Predictions of a model fitted to DFT for known or invented materials (not first-principles results).

Within ML-HSE06 hybrid DFT, the F_{O} defect in BaW2TeO9 [P21, #4] (remark: further charges may be stable) is found to have a transition level above valence band (+1/0) of 3.68 eV.